Estimates, from a fitted model

# ML-estimated Debye characteristic temperature [K]; ML-estimated rigidity modulus [GPa]; ML-estimated average atomic volume [Å^3]; ML-estimated modulus of elasticity [GPa]; ML-estimated heat conductivity [W/(m K)]
barium lanthanum zinc oxide (BaLaZnO4): 360 51 15.34 130 1.77
Ni3NOsO6: 410 60 10.32 160 3.58
Fe2Co3(AsO)2: 310 52 12.08 140 4.71
GeRhLa: 230 28 21.7 77 4.87
LiRh2Pb: 280 59 15.16 150 85
CaCo2 intermetallic: 320 36 16.07 90 19.8
SiNbCu2 (Fm-3m): 350 72 13.41 200 18.9
magnesium platinum arsenide (Mg4Pt7As6): 220 35 16.76 100 7.9
Mn3Pd11 intermetallic (C2/m): 280 56 14.87 160 33.9
ScCr3 (P63/mmc): 480 65 14.41 170 19.5
Au0.03Ag0.97 intermetallic: 220 31 17.07 90 361
Li2YBi2Te4Se2: 180 18 28.4 44 0.64
NdMg2Pt9 intermetallic: 260 73 16.34 190 23.4
niobium tantalum selenide (Nb0.6Ta1.4Se): 260 49 18.61 130 8.2
Zn4GeP4: 390 47 18.81 120 3.93
Sr2Mn3P2O2: 310 48 16.73 120 2.89
Si2Ni3Te2: 260 31 17.20 80 15.4
Ti2.17Ni2In0.83 intermetallic: 370 62 14.85 170 12.7
SmPSe4: 200 16 26.8 41 1.38
LuIn4Rh2 intermetallic: 250 48 19.84 130 19.1
MnMo3: 430 110 14.71 290 17.5
Ti5Ga0.6Ge2.4: 450 79 16.22 200 6.5
BaCrOs0.7Fe0.3As2: 250 39 21.4 100 2.10
rubidium samarium telluride (RbSmTe4): 170 16 35.8 39 0.91